crystal & method & remark & Schottky barrier Φ$_{p}$ [eV] \\
\hline
Au5Sn on GaAs(110) & ML-r2SCAN with HSE06 band edges & this method failed a lab check & 0.4 \\
interface between V$_{3}$Pt and α-Ga$_{2}$O$_{3}$(0001) & ML-r2SCAN with HSE06 band edges & this method failed a lab check & 4.5 \\
interface between Pd$_{3}$P and GaN(000$\bar{1}$) & ML-r2SCAN with HSE06 band edges & this method failed a lab check & 1.7 \\
EuSi2 on β-Ga2O3(001) & ML-r2SCAN with HSE06 band edges & this method failed a lab check & 4.3 \\
interface between TiH$_{2}$ and β-Ga$_{2}$O$_{3}$(001) & ML-r2SCAN with HSE06 band edges & this method failed a lab check & 4.3 \\
interface between Mo$_{2}$N and 6H-SiC(000$\bar{1}$) & ML-r2SCAN with HSE06 band edges & this method failed a lab check & 1.5 \\
interface between TaNi$_{2}$ and InGaAs$_{2}$(001) & ML-r2SCAN with HSE06 band edges & this method failed a lab check & 0.5 \\
interface between CoSi and CdS(000$\bar{1}$) & ML-r2SCAN with HSE06 band edges & this method failed a lab check & 1.7 \\
WNi4 on Si(110), with segregated Hf & ML-r2SCAN with HSE06 band edges & this method failed a lab check & 0.6 \\
interface between Rh$_{3}$Se$_{8}$ and diamond(001) & ML-r2SCAN with HSE06 band edges & this method failed a lab check & 1.3 \\
interface between Ru$_{2}$B$_{3}$ and 3C-SiC(001) & ML-r2SCAN with HSE06 band edges & this method failed a lab check & 1.7 \\
interface between Ti$_{5}$Si$_{3}$ and AlGaN$_{2}$(0001) & ML-r2SCAN with HSE06 band edges & this method failed a lab check & 3.2 \\
interface between NbNi$_{3}$ and BP(110) & ML-r2SCAN with HSE06 band edges & this method failed a lab check & 0.6 \\
interface between Ti$_{3}$SiC$_{2}$ and 4H-SiC(000$\bar{1}$) & ML-r2SCAN with HSE06 band edges & this method failed a lab check & 2.6 \\
VGe2 on AlGaN2(000-1) & ML-r2SCAN with HSE06 band edges & this method failed a lab check & 2.4 \\
interface between WB and CdS(000$\bar{1}$) & ML-r2SCAN with HSE06 band edges & this method failed a lab check & 1.8 \\